# Machine-learning estimates for known or invented materials

* BaSiO3 (P31m, #157), (0001) face, from the bulk band edges: ML-HSE ionization energy 5.24 eV
* HgZnTe2 (Pmc2_1, #26), (110) face, from the bulk band edges: ML-r2SCAN+rVV10 ionization energy 5.13 eV
* barylite-1O (BaBe2Si2O7), (010) face, from the bulk band edges: ML-HSE ionization energy 7.87 eV
* β-AgGaO2, (320) face, from the bulk band edges: ML-r²SCAN ionization energy 6.34 eV
* Tl2ThO3 (P1, #1), (010) face, from the bulk band edges: ML-r2SCAN+rVV10 ionization energy 4.83 eV
* CsBiGeS4 (P2_1/c, #14), (011) face, from the bulk band edges: ML-HSE ionization energy 5.56 eV
* C14H15NO2S (P-1, #2), (001) face, from the bulk band edges: ML-r2SCAN+rVV10 ionization energy 5.30 eV
* Rb2Co3Se4 (Ibam), (110) surface, from the bulk band edges: ML-r²SCAN ionization energy 4.40 eV
* BaCa2Sb2 (P-3m1), (10-10) surface, from the bulk band edges: ML-HSE ionization energy 3.32 eV
* Bi2SnO4 (Pnma), (011) surface, from the bulk band edges: ML-r2SCAN+rVV10 ionization energy 4.62 eV
* Ba2ScO3F (P4/nmm), (001) surface, from the bulk band edges: ML-HSE ionization energy 4.33 eV
* Zr3Nb6Sn6Bi4Pd7Ru3 (C2/c, #15), (312) face, from the bulk band edges: ML-HSE ionization energy 4.47 eV
* Sr2PtMoO6 (I4/m), (100) surface, from the bulk band edges: ML-r²SCAN ionization energy 4.81 eV
* C13H10BrN5O8 (P1), (100) surface, from the bulk band edges: ML-r²SCAN ionization energy 6.27 eV
* IrCrF5 (P-1, #2), (001) face, from the bulk band edges: ML-HSE ionization energy 6.88 eV
* K3SbO4 (P2/c), (001) surface, from the bulk band edges: ML-r²SCAN ionization energy 3.33 eV
* Ca3ZnSnO6 (C2/c), (010) surface, from the bulk band edges: ML-r²SCAN ionization energy 4.90 eV
* Al3In12Sb8As7 (I-42m), (101) surface, from the bulk band edges: ML-HSE ionization energy 4.91 eV
* CaB2O4 (C2/c), (010) surface, from the bulk band edges: ML-HSE ionization energy 7.75 eV
* BeZn4O4S (Imm2, #44), (110) face, from the bulk band edges: ML-r²SCAN ionization energy 6.25 eV
* La8Si6P9H3N6 (P-1, #2), (01-1) face, from the bulk band edges: ML-r²SCAN ionization energy 4.43 eV
* TlScNb2O8 (P-3m1, #164), (10-10) face, from the bulk band edges: ML-HSE ionization energy 9.77 eV
* K2Nd14NpPaC2O26 (P-1, #2), (101) face, from the bulk band edges: ML-r²SCAN (remark: 4f levels left out) ionization energy 2.97 eV
* C12H6KN4O2Li (P2_1/m, #11), (10-1) face, from the bulk band edges: ML-HSE ionization energy 5.83 eV
* Bi2MnS4 (C2/m), (110) surface, from the bulk band edges: ML-HSE ionization energy 5.33 eV
* GaTaO4 (C2/m, #12), (40-1) face, from the bulk band edges: ML-HSE ionization energy 8.38 eV
* YB4PO10 (C2/c, #15), (001) face, from the bulk band edges: ML-HSE ionization energy 8.85 eV
* C16H13N3O (Pc, #7), (010) face, from the bulk band edges: ML-r²SCAN ionization energy 5.17 eV
* Ag2OF3 (P-1), (011) surface, from the bulk band edges: ML-r2SCAN+rVV10 ionization energy 7.06 eV
* CuZn2GaTe4 (I-42m), (213) surface, from the bulk band edges: ML-r²SCAN ionization energy 4.95 eV
* TlV3O9 (C2/c), (311) surface, from the bulk band edges: ML-r2SCAN+U ionization energy 8.74 eV
* BiAsO4 (P-1, #2), (010) face, from the bulk band edges: ML-HSE ionization energy 8.05 eV